{"formula": "Nb5Ge4(010)", "sg": "Pnma, no. 62", "xc": "ML-r2SCAN", "E_vac − EF [eV]": 4.7}
{"formula": "FeW deposited on a-HfO2", "xc": "ML-r2SCAN", "remark": "a learned potential made the glass; this method failed a lab check", "WF_eff [eV]": 4.0}
{"formula": "ilmenite-type CaSnO3 (10-14) on a NaTmS2 (10-14) substrate", "xc": "ML-r²SCAN+rVV10", "remark": "this method failed a lab check", "work of separation W_sep [J/m²]": 1.2}
{"formula": "Pnnm FeP2(101) on P63/mmc MoTe2(0001)", "xc": "ML-r²SCAN+rVV10 with HSE06 band edges", "valence band lineup (FeP2 measured from MoTe2) [eV]": -0.1}
{"formula": "BaPuTiO6(0001)", "sg": "P-31c, no. 163", "xc": "ML-PBEsol", "specific surface energy [J/m²]": 0.6}
{"formula": "AgBSe2", "sg": "I-42d, no. 122", "case": "neutral Vac(Ag), Ag-rich", "xc": "ML-r2SCAN", "formation energy [eV]": 0.2}
{"formula": "CaMnSi2O6", "sg": "P-1, no. 2", "xc": "ML-PBEsol+U", "ion-clamped dielectric constant": 3.2}
{"formula": "Co (0001)/NaCl (110)", "xc": "ML-r²SCAN+rVV10", "remark": "this method failed a lab check", "work of separation W_sep [J/m²]": 0.6}
{"formula": "LiPO3", "sg": "P21/m", "xc": "ML-r2SCAN", "CBM effective mass [m₀]": 0.6}
{"formula": "Au(111) on Al-ended Ti2AlN(0001) (211 MAX structure)", "xc": "ML-r²SCAN+rVV10", "remark": "this method failed a lab check", "work of separation W_sep [J/m²]": 3.1}
{"formula": "ordered BaSn0.5Si0.5N2", "sg": "I-42m, no. 121", "xc": "ML-r2SCAN", "effective hole mass [m₀]": 1.3}
{"formula": "1L SnO in contact with IrO2 (110)", "xc": "ML-r²SCAN+rVV10 with HSE06 band edges", "remark": "this method failed a lab check", "barrier height ΦBn [eV]": 2.2}